Formula; Symmetry; System; Functional; Remark; Result
hafnium cobalt tin antimonide (Hf2Co2SnSb); P-4m2; -; ML-r2SCAN; -; bulk elastic modulus 141 GPa
RuNi2Pt8 intermetallic; C2/m; -; ML-r2SCAN; -; plasma frequency 3.8 eV
ScN (001) covered by Rh (111); -; -; ML-r²SCAN+rVV10 with HSE06 band edges; -; electron Schottky barrier 0.1 eV
Y3PdPt2In3 intermetallic; P-62m; -; ML-r2SCAN; -; plasma frequency 3.9 eV
amorphous 77.3BaO·22.7Al2O3; -; -; ML-r2SCAN; a learned potential made the glass; static k value 14
β-(Al0.375Ga0.625)2O3–β-AlGaO3 heterointerface grown on β-Ga2O3(010); -; -; an ML model of a dielectric-dependent hybrid + spin-orbit coupling; this method failed a lab check; VBM of β-Al0.75Ga1.25O3 relative to β-AlGaO3 0.0 eV
amorphous 49.1SiO2·36.6MgO·14.3Ta2O5; -; -; ML-r2SCAN; a learned potential made the glass; estimated Eg including tail states 4.0 eV
magnesium zirconium oxide (Mg4Zr3O10); P-1; -; ML-HSE06; -; estimated electronic band gap 5.7 eV
SrMgPt4 intermetallic; F-43m; -; ML-r2SCAN; -; E_f -0.8 eV per atom
amorphous 98HfO2·2La2O3; -; -; ML-r2SCAN; a learned potential made the glass; static k value 19
monolayer BiOBr on NbS2; -; -; ML-r²SCAN+rVV10 with HSE06 band edges; this method failed a lab check; electron Schottky barrier 1.4 eV
zirconium iron sulfide (Zr2FeS6); P63/mcm; (0001) surface plane; ML-r2SCAN; -; work function φ 6.4 eV